Surrogate-model predictions

compound & method & work of separation W$_{sep}$ [J/m²] \\
\hline
F-43m BeTe(110) on Pbca PdSe2(001) & ML-predicted r2SCAN+rVV10 & 0.3 \\
Pm-3m TbZn(100) on Pnma Ni2Si(101) & ML-predicted r2SCAN+rVV10 & 3.7 \\